- GaAs1−xSbx (x = 0.125)/AlP heterojunction grown on AlP(001): ML-HSE06+SOC (remark: this method failed a lab check) electron barrier from the first layer into the second -0.5 eV